Estimated by a model fitted to DFT

* platinum silicide (100) deposited on Ni₅Ge₃ (100): surrogate r2SCAN+rVV10 work of separation 3.7 J m-2
* zinc (101̄0) deposited on copper indium oxide (011̄2): surrogate r2SCAN+rVV10 (remark: this method failed a lab check: work of separation) work of separation 0.9 J m-2
* lithium (110) deposited on lithium chloride (100): surrogate r2SCAN+rVV10 (remark: this method failed a lab check: work of separation) work of separation 0.3 J m-2
* tantalum tetratelluride (110) deposited on lanthanum antimonide (100): surrogate r2SCAN+rVV10 work of separation 0.5 J m-2